# ML estimates for real and hypothetical materials (not first-principles results)

LaGeNbO6 (P312, No. 149) by ML-r²SCAN -> total intensity of the IR-active modes 10111 km/mol
CuGe(NH3)2(OH)6 (P-1) by ML-r²SCAN+rVV10 and HSE06 -> total intensity of the IR-active modes 16240 km/mol
Lu2Cr2O7 (P1, No. 1) by ML-r²SCAN+U and HSE06 -> total intensity of the IR-active modes 13433 km/mol
RbBaH3 (Pm-3m) by ML-r²SCAN -> total intensity of the IR-active modes 9691 km/mol
ZrP2O7 (Pa-3) by ML-r²SCAN -> total intensity of the IR-active modes 13475 km/mol
Sr2Hg3O5 (Cmmm, No. 65) by ML-PBEsol+U -> total intensity of the IR-active modes 5130 km/mol
C12H15CuN3O5 (P-1, No. 2) by ML-r²SCAN+rVV10 and r²SCAN -> total intensity of the IR-active modes 12707 km/mol
PbHgBr2 (R-3m, No. 166) by ML-r²SCAN+rVV10 and r²SCAN -> total intensity of the IR-active modes 511 km/mol
Sr3Cr2HfO9 (C2, No. 5) by ML-r²SCAN+U and HSE06 -> total intensity of the IR-active modes 23332 km/mol
BaCdSe4O14 (R-3m, No. 166) by ML-r²SCAN -> total intensity of the IR-active modes 8652 km/mol
Cs8CdIn10 (P4/nnc, No. 126) by ML-r²SCAN -> total intensity of the IR-active modes 913 km/mol
TaNiO3 (P-1, No. 2) by ML-r²SCAN+U and PBEsol+U -> total intensity of the IR-active modes 5302 km/mol